Approximate values from a learned model for known or invented materials (not simulated directly).

With ML-r2SCAN+rVV10 shifted to the HSE06 gap, we obtain for Rb2Nb2S9 (I41/acd) an index of refraction at 589 nm for light polarized perpendicular to the c-axis of 2.62. With ML-r2SCAN+U shifted to the HSE06 gap, we obtain for Ga2TiVO6 (R3) an index of refraction at 589 nm for light polarized perpendicular to the c-axis of 2.65. With ML-r2SCAN+rVV10 shifted to the HSE06 gap, we obtain for SnMgAsAt (R-3m) an index of refraction at 589 nm for light polarized perpendicular to the c-axis of 4.01. Calculations on Tl2HfAl2O6 (P-3m1) with ML-r2SCAN+rVV10 shifted to the HSE06 gap yield an index of refraction at 589 nm for light polarized perpendicular to the c-axis of 2.14. Calculations on Ca4Bi2Te7 (R-3m) with ML-r2SCAN shifted to the HSE06 gap + spin-orbit coupling yield an index of refraction at 589 nm for light polarized perpendicular to the c-axis of 3.98. With ML-r2SCAN+rVV10 shifted to the HSE06 gap, we obtain for rubidium terbium sulfide (RbTbS₂) (R-3m, no. 166) an index of refraction at 589 nm for light polarized perpendicular to the c-axis of 2.28. With ML-r2SCAN shifted to the HSE06 gap + spin-orbit coupling, we obtain for SnAt2 (P-3m1) an index of refraction at 589 nm for light polarized perpendicular to the c-axis of 4.02. Calculations on Tl₁₅Bi₅Br₁₂Cl₈ (P4₁2₁2, no. 92) with ML-r2SCAN+rVV10 shifted to the HSE06 gap yield an index of refraction at 589 nm for light polarized perpendicular to the c-axis of 2.72. With ML-r2SCAN shifted to the HSE06 gap, we obtain for K₃VO₃Te (R3c, no. 161) an index of refraction at 589 nm for light polarized perpendicular to the c-axis of 1.99. Calculations on copper hydride (CuH₂) (P4₂/mnm, no. 136) with ML-r2SCAN shifted to the HSE06 gap yield an index of refraction at 589 nm for light polarized perpendicular to the c-axis of 3.06. With ML-r2SCAN+rVV10 shifted to the HSE06 gap, we obtain for MoSe₄Cl (R3, no. 146) an index of refraction at 589 nm for light polarized perpendicular to the c-axis of 3.72. With ML-r2SCAN shifted to the HSE06 gap, we obtain for InSiSbO₆ (P-31c, no. 163) an index of refraction at 589 nm for light polarized perpendicular to the c-axis of 1.92. Calculations on AuCOBr₂ (P4₂/m, no. 84) with ML-r2SCAN+rVV10 shifted to the HSE06 gap yield an index of refraction at 589 nm for light polarized perpendicular to the c-axis of 2.31. With ML-r2SCAN shifted to the HSE06 gap, we obtain for potassium bismuth oxide (KBiO₃) (P31c, no. 159) an index of refraction at 589 nm for light polarized perpendicular to the c-axis of 2.15. With ML-r2SCAN+rVV10 shifted to the HSE06 gap, we obtain for calcium gallium telluride (CaGa₂Te₄) (P4/nbm, no. 125) an index of refraction at 589 nm for light polarized perpendicular to the c-axis of 3.41. Calculations on Sr₃Fe₂O₅F₂ (I4/mmm, no. 139) with ML-r2SCAN+U shifted to the HSE06 gap yield an index of refraction at 589 nm for light polarized perpendicular to the c-axis of 2.00. With ML-r2SCAN shifted to the HSE06 gap, we obtain for copper calcium gallium selenide (CuCa₂GaSe₄) (I-42m, no. 121) an index of refraction at 589 nm for light polarized perpendicular to the c-axis of 2.70. With ML-r2SCAN shifted to the HSE06 gap, we obtain for BaSrMgSb2 (P63/m) an index of refraction at 589 nm for light polarized perpendicular to the c-axis of 3.73. With ML-r2SCAN shifted to the HSE06 gap, we obtain for Ba7Ir(BO3)6 (R-3) an index of refraction at 589 nm for light polarized perpendicular to the c-axis of 1.86. With ML-r2SCAN+U+rVV10 shifted to the HSE06 gap, we obtain for potassium silver cobalt chloride (KAgCoCl₄) (I-4, no. 82) an index of refraction at 589 nm for light polarized perpendicular to the c-axis of 1.75. Calculations on yttrium actinium chromium oxide (YAcCr₂O₈) (I-4m2, no. 119) with ML-r2SCAN+U shifted to the HSE06 gap yield an index of refraction at 589 nm for light polarized perpendicular to the c-axis of 2.13. With ML-r2SCAN+rVV10 shifted to the HSE06 gap, we obtain for Be3In2Se6 (R3) an index of refraction at 589 nm for light polarized perpendicular to the c-axis of 2.74. Calculations on cobalt bromide (CoBr₂) (R-3m, no. 166) with ML-r2SCAN+U+rVV10 shifted to the HSE06 gap yield an index of refraction at 589 nm for light polarized perpendicular to the c-axis of 2.10. Calculations on BaCoV2O8 (P-3) with ML-r2SCAN+U shifted to the HSE06 gap yield an index of refraction at 589 nm for light polarized perpendicular to the c-axis of 2.45. With ML-r2SCAN shifted to the HSE06 gap, we obtain for LaPaGe₂O₈ (I-4m2, no. 119) an index of refraction at 589 nm for light polarized perpendicular to the c-axis of 1.95. Calculations on NaLuPo₂ (R-3m, no. 166) with ML-r2SCAN+rVV10 shifted to the HSE06 gap yield an index of refraction at 589 nm for light polarized perpendicular to the c-axis of 3.74. Calculations on lanthanum bismuth palladium oxide (La₄Bi₂Pd₃O₁₂) (P4/ncc, no. 130) with ML-r2SCAN shifted to the HSE06 gap yield an index of refraction at 589 nm for light polarized perpendicular to the c-axis of 2.47. With ML-r2SCAN+rVV10 shifted to the HSE06 gap, we obtain for PbNp2Br6 (P-31m) an index of refraction at 589 nm for light polarized perpendicular to the c-axis of 2.08. With ML-r2SCAN shifted to the HSE06 gap, we obtain for BiPdSbO₆ (P312, no. 149) an index of refraction at 589 nm for light polarized perpendicular to the c-axis of 2.75. With ML-r2SCAN+rVV10 shifted to the HSE06 gap, we obtain for Zr₃HCl₇ (P3m1, no. 156) an index of refraction at 589 nm for light polarized perpendicular to the c-axis of 2.70. Calculations on NiTaO4 (I41md) with ML-r2SCAN+U shifted to the HSE06 gap yield an index of refraction at 589 nm for light polarized perpendicular to the c-axis of 3.40. With ML-r2SCAN shifted to the HSE06 gap, we obtain for Sr3LaInO6 (R-3c) an index of refraction at 589 nm for light polarized perpendicular to the c-axis of 1.94.